ML estimates for known or invented materials (not first-principles results):

(VO2)NbF6 (C2/m, No. 12) by ML-hybrid DFT (HSE06) => predicted Eg (direct) 5.1 eV
BiPb11 (Cm, No. 8) by ML-r2SCAN+rVV10 => predicted band gap in the presence of spin-orbit coupling 0.0 eV
ordered Sr2La4Zn2In0.5Ga0.5 (I4/mmm, No. 139) by ML-DFT (r2SCAN) => formation energy per atom including spin-orbit coupling -0.3 eV atom⁻¹
Zr0.71Y0.29O0.689N0.777 glass by ML-r2SCAN+rVV10 (remark: a learned potential made the glass) => average number of nearest neighbors per cation 5.8